Output of a DFT surrogate for materials that may not exist.

Formula  Symmetry  System  Method  Remark  Result
amorphous As42Ge27Ga6Se25  -  -  ML-r2SCAN+D3  a learned potential made the glass  estimated band gap (tail states excluded) 1.4 eV
orthorhombic Nb₅TcNi₂B₆  No. 38  -  ML-PBEsol  -  electron-phonon resistivity at 300 K 35 uOhm cm
monoclinic Y₂Si₄CN₆  No. 14  -  ML-HSE06  -  estimated band gap E_g 4.4 eV
Ti  P63/mmc  dilute Bi solute  ML-r2SCAN  -  heat of solution with respect to the pure elemental solute -0.4 eV
triclinic magnesium titanate  No. 2  (100) slab  ML-r2SCAN  -  ionisation energy 7.3 eV
VZnNi2PO8  C2/m  -  ML-HSE06  -  estimated band gap E_g 4.0 eV
monoclinic Li₃As₂P₁₂Ru₄Au₃  No. 4  -  ML-r2SCAN  -  E_f -0.5 eV per atom
BaZrO₃/Sr₀.₅Pb₀.₅Zr₀.₇₅Sn₀.₂₅O₃, (001) orientation, at the in-plane lattice constant of BaSnO₃  -  -  an ML model of a dielectric-dependent hybrid + SOC  this method failed a lab check  E_v(BaZrO₃) - E_v(Sr₀.₅Pb₀.₅Zr₀.₇₅Sn₀.₂₅O₃) -1.0 eV
monoclinic Ag₂HgSiTeS₃  No. 8  -  ML-HSE06  -  estimated band gap E_g 1.1 eV
Co3Y4  Amm2  -  ML-r2SCAN  -  estimated band gap E_g 0.0 eV
a-ZrO₂-BaO-Al₂O₃ (39.1 mol% BaO and 18.3 mol% Al₂O₃, balance ZrO₂)  -  -  ML-r2SCAN+rVV10  a learned potential made the glass  ρ 4.7 g cm⁻³
cubic Li₃GdN₂  No. 206  -  ML-r2SCAN  -  estimated band gap E_g 2.3 eV
GaSb/In₀.₁₂₅Al₀.₅₆₂₅Ga₀.₃₁₂₅P, (001) orientation, at the in-plane lattice constant of InP  -  -  ML-HSE06 + SOC  this method failed a lab check  E_v(GaSb) - E_v(In₀.₁₂₅Al₀.₅₆₂₅Ga₀.₃₁₂₅P) 1.2 eV
amorphous As95Y5 oxynitride with 37% N  -  -  ML-HSE06  a learned potential made the glass  estimated electronic gap counting tail states 3.2 eV
ErPt₃ on an AlN(0001) substrate  -  -  ML-r2SCAN  -  interfacial energy 1.7 J/m²
rhombohedral Mg₄HfW₂O₁₂  No. 148  -  ML-G0W0 with spin-orbit coupling  -  estimated band gap E_g 5.1 eV